Rough figures, taken from calculations and perturbed at random

Compound, Space group, System, Theory, Remark, Result
alpha-quartz silicon(IV) oxide, "P3221, trigonal", N_{O}–B_{Si} pair, approximate DFT-HSE06, -, E_bind for neutral defects (positive means attraction) 1.81 eV
monoclinic hafnium(IV) oxide, -, Lu_{Hf}–Lu_{Hf} pair, approximate DFT-HSE06, the host may rearrange around Lu_Hf–Lu_Hf(+1); a lower state of Lu_Hf–Lu_Hf(+1) may be missing, E_bind for Lu_{Hf}^0 + Lu_{Hf}^+ ⇌ (Lu_{Hf}-Lu_{Hf})^+ (positive means attraction) 0.94 eV
4H-carborundum, -, C_{i}–P_{C} pair, approximate DFT-HSE06, P_C–C_i(+3) has rearranged away from the named sites, E_bind for P_{C}^+ + C_{i}^2+ ⇌ (P_{C}-C_{i})^3+ (positive means attraction) -0.99 eV
corundum (aluminum(III) oxide), -, N_{O}–Ca_{Al} pair, approximate DFT-HSE06, Ca_Al–N_O(+5) may not be converged; Ca_Al–N_O(+4) can rearrange into a lower defect; Ca_Al–N_O(+4) may not be converged; the host may rearrange around Ca_Al–N_O(+4), (5+/4+) defect level above the top of the valence band 0.03 eV
gallium mononitride (GaN), -, Be_{i}–Mn_{Ga} pair, approximate DFT-HSE06, -, E_bind for neutral defects (positive means attraction) 3.03 eV
monoclinic zirconium(IV) oxide, "P21/c, monoclinic", Mg_{Zr}–Ca_{Zr} pair, approximate DFT-HSE06, the host may rearrange around Ca_Zr–Mg_Zr(-1); the host may rearrange around Ca_Zr–Mg_Zr(-2), (−/2−) defect level above the top of the valence band 1.07 eV
rhombohedral perovskite lanthanum aluminium oxide, -, V_{La}–N_{O} pair, approximate DFT-HSE06, -, (2+/+) defect level above the top of the valence band 2.15 eV
diamond cubic Si, Fd-3m, Zn on Si's site next to interstitial O, approximate DFT-HSE06, -, E_bind for EF = Ev + Eg/2 (positive means attraction) 0.87 eV
rutile germanium(IV) oxide, "P42/mnm, tetragonal", N_{O}–Al_{Ge} pair, approximate DFT-HSE06, Al_Ge–N_O(+4) may not be converged; the host may rearrange around N_O(+4), E_bind for Al_{Ge}^0 + N_{O}^4+ ⇌ (Al_{Ge}-N_{O})^4+ (positive means attraction) 3.03 eV
rutile SnO2, P42/mnm, In on Sn's site next to interstitial H, approximate DFT-HSE06, -, E_bind for neutral defects (positive means attraction) 3.01 eV
aluminium nitride (AlN), -, Y_{Al}–Y_{Al} pair, approximate DFT-HSE06, -, E_bind for Y_{Al}^0 + Y_{Al}^+ ⇌ (Y_{Al}-Y_{Al})^+ (positive means attraction) -0.48 eV
β-gallium sesquioxide, -, Mg_{Ga}–Ge_{Ga} pair, approximate DFT-HSE06, -, E_bind for Ge_{Ga}^+ + Mg_{Ga}^0 ⇌ (Ge_{Ga}-Mg_{Ga})^+ (positive means attraction) -0.15 eV